Surrogate-model predictions

| Crystal | Space group | System | Method | Migration barrier [eV] |
|---|---|---|---|---|
| cubic ZnS | F-43m | Ag diffusing interstitially, zinc-blende, charge state +2 | ML-r2SCAN meta-GGA | 0.43 |
| cubic Si | Fd-3m | V_Si-mediated Cd_Si diffusion, diamond-cubic, charge state -2 | surrogate r2SCAN meta-GGA | 1.77 |
| trigonal La2O3 | P-3m1 | V_O-mediated C_O diffusion, hexagonal, charge state -2 | ML-predicted r2SCAN meta-GGA | 2.16 |
| SiC | F-43m | As migration by the vacancy mechanism, 3C, on Si's site, paired with a vacancy of Si, charge +3 | ML-HSE06 hybrid DFT | 7.09 |
| monoclinic ZrO2 | P2_1/c | Co diffusing interstitially, monoclinic, charge state 0 | ML-HSE06 hybrid DFT | 2.03 |
| HfSiO4 | I41/amd | Sb migration by the interstitial mechanism, zircon-type, charge +5 | surrogate HSE06 hybrid DFT | 1.97 |
| hexagonal Si3N4 | P6_3/m | Ti diffusing interstitially, β-phase, charge state +3 | ML-HSE06 hybrid DFT | 0.77 |
| TiN | Fm-3m | Ca migration by the vacancy mechanism, rock-salt, on N's site, paired with a vacancy of N | ML-r2SCAN meta-GGA | 3.52 |
| tetragonal TiO2 | I4_1/amd | Mo diffusing interstitially, anatase, charge state +3 | estimated r2SCAN meta-GGA | 1.46 |
| cubic ZnSe | F-43m | V_Zn-mediated Sn_Zn diffusion, zinc-blende, charge state 0 | surrogate r2SCAN meta-GGA | 1.66 |
| rhombohedral Al2O3 | R-3c | V_O-mediated As_O diffusion, corundum, charge state +3 | surrogate r2SCAN meta-GGA | 2.57 |
| C | Fd-3m | Sc migration by the vacancy mechanism, diamond-cubic, on C's site, paired with a vacancy of C, charge -1 | ML-estimated r2SCAN meta-GGA | 9.18 |
| Ge | Fd-3m | O migration by the vacancy mechanism, diamond-cubic, on Ge's site, paired with a vacancy of Ge, charge -2 | ML-r2SCAN meta-GGA | 1.28 |
| cubic CoSi2 | Fm-3m | V_Si-mediated Zr_Si diffusion, fluorite-type | surrogate r2SCAN meta-GGA | 2.06 |
| tetragonal SnO | P4/nmm | Sc diffusing interstitially, tetragonal, charge state +1 | surrogate HSE06 hybrid DFT | 0.93 |
| cubic ZnTe | F-43m | B diffusing interstitially, zinc-blende, charge state 0 | ML-predicted r2SCAN meta-GGA | 0.7 |
| hexagonal GaN | P6_3mc | Mo diffusing interstitially, wurtzite, charge state +4 | ML-HSE06 hybrid DFT | 1.82 |
| cubic CdTe | F-43m | V_Cd-mediated Re_Cd diffusion, zinc-blende, charge state -2 | surrogate r2SCAN meta-GGA | 1.59 |
| tetragonal ZrSiO4 | I4_1/amd | Ta diffusing interstitially, zircon-type, charge state +5 | ML-estimated r2SCAN meta-GGA | 1.1 |
| GaSb | F-43m | Si migration by the vacancy mechanism, zinc-blende, on Ga's site, paired with a vacancy of Ga, charge -2 | ML-predicted HSE06 hybrid DFT | 1.97 |
| hexagonal TaN | P-6m2 | V_N-mediated Cu_N diffusion, WC-type | estimated r2SCAN meta-GGA | 4.44 |
| cubic MgO | Fm-3m | As diffusing interstitially, rock-salt, charge state +1 | ML-r2SCAN meta-GGA | 0.75 |
| cubic GaP | F-43m | As diffusing interstitially, zinc-blende, charge state +3 | surrogate r2SCAN meta-GGA | 1.46 |
| rhombohedral LiTaO3 | R3c | Br diffusing interstitially, rhombohedral, charge state +1 | surrogate r2SCAN meta-GGA | 1 |
| cubic Sc2O3 | Ia-3 | As diffusing interstitially, bixbyite, charge state -1 | ML-r2SCAN meta-GGA | 1.41 |
| cubic ordered Si0.5Ge0.5 | F-43m | Mn diffusing interstitially, ordered zinc-blende, charge state +2 | surrogate r2SCAN meta-GGA | 0.73 |
| tetragonal GeO2 | P4_2/mnm | Br diffusing interstitially, rutile, charge state -1 | estimated r2SCAN meta-GGA | 0.44 |
| monoclinic HfO2 | P2_1/c | Si diffusing interstitially, monoclinic, charge state +2 | ML-r2SCAN meta-GGA | 2.69 |
| rhombohedral LaAlO3 | R-3c | Ga diffusing interstitially, rhombohedral, charge state +1 | ML-r2SCAN meta-GGA | 1.18 |
| cubic CaF2 | Fm-3m | V_Ca-mediated Ni_Ca diffusion, fluorite-type, charge state -2 | surrogate r2SCAN meta-GGA | 1.89 |
| cubic BAs | F-43m | H diffusing interstitially, zinc-blende, charge state -1 | ML-predicted r2SCAN meta-GGA | 1.08 |